Estimates, from a fitted model

Columns: ML-estimated highest phonon frequency [meV]; ML-estimated bulk modulus [GPa]
Cs2PdC4O8 [Pnma] | 233 20.8
K2SnHgTe4 | 24.1 17.1
SnGeSe4 | 36.8 20.9
Na2Mn0.3S1.7O3 | 111 41.6
LuIr3Ge2 | 34.8 208
Yb2Ta2CO2 | 81.8 185
GaN2 | 132 227
SmCO2 | 199 100